According to ML-r²SCAN+rVV10, K2Mg3Te4 (Ibam, No. 72) has a K0 of 20.6 GPa.